| crystal | symmetry | system | method | ionization potential [eV] |
|---|---|---|---|---|
| (121)-oriented C20H16Cd2N10O16 surface | P-1 | - | ML-r2SCAN meta-GGA | 6.5 |
| PbSeO3 | P21/m | (10-1) surface | ML-r2SCAN meta-GGA | 5.9 |
| (0001)-oriented Ta4Mn3Ba8O24 surface | P-3m1 | - | ML-r2SCAN meta-GGA | 4.6 |
| (110)-oriented Bi2ScNaRb2 surface | Ibam | - | ML-r2SCAN+rVV10 | 2.5 |